Provenance: each value below was estimated by a machine-learned model emulating the named method, and none was calculated or measured. Some random noise has been added.

Property: interface segregation energy (lowest-energy interface site minus semiconductor bulk site); system: the Na_i defect placed at the Au2Ga-on-Ge(001) interface (remark: an idealized interface); ML-estimated r2SCAN value: -1.7 eV.
Here the dopant segregation energy (positive if the dopant prefers the semiconductor interior to every interface site) for a single Pd interstitial at the Si(110) face beneath a layer of HfRh3 (remark: an idealized interface) is given by ML-estimated r2SCAN as about -1.6 eV.
We report the ML-estimated r2SCAN segregation energy (negative when the best interface site is more stable than a site inside the semiconductor) for Cl at an interstitial site sitting between the PdGe film and the Si(001) surface (remark: an idealized interface) as about -2.2 eV.
For reference, the ML-estimated r2SCAN minimum segregation energy (interface minus semiconductor interior, at the most favourable site) for interstitial Pt placed at the ErZn12-on-SiGe(110) interface (remark: an idealized interface) is about -2.64 eV.
The table lists the ML-estimated r2SCAN dopant segregation energy (positive if the dopant prefers the semiconductor interior to every interface site) for one Zr atom in an interstitial position at the junction of PtTe2 and Si(110) (remark: an idealized interface) as -3.2 eV.
In the case of a single Ni interstitial at the interface of SiGe(001) with an overlayer of Be (remark: an idealized interface), the segregation energy from ML-estimated r2SCAN is -1.7 eV.
Q: What is the ML-estimated r2SCAN segregation energy (minimum dopant energy over interface sites minus its energy within the semiconductor) for the Nb_i defect at the buried interface of RhGa-covered Si(111) (remark: an idealized interface)? A: about -2.7 eV.
With the ML-estimated r2SCAN functional, the dopant segregation energy for the Sn_Si substitutional defect sitting between the Eu (bcc) film and the Si(001) surface (remark: an idealized interface) works out to -2.3 eV.
As for the amorphous Mg0.8Al0.2O1.1/Si(001) interface with a single H interstitial (remark: an idealized interface; a learned potential made the glass), the interfacial segregation energy (energy at the preferred interface site, taking the semiconductor interior as zero) with ML-estimated r2SCAN comes out at -0.8 eV.
With ML-estimated r2SCAN, the segregation energy (minimum dopant energy over interface sites minus its energy within the semiconductor) for an interface between Be and Ge(111) containing N on the Ge sublattice (remark: an idealized interface) is -2.1 eV.
The ML-estimated r2SCAN functional places the best-site segregation energy for one Mo atom in an interstitial position at the interface of Er3Si5 on Si(110) (remark: an idealized interface) at -1.67 eV.
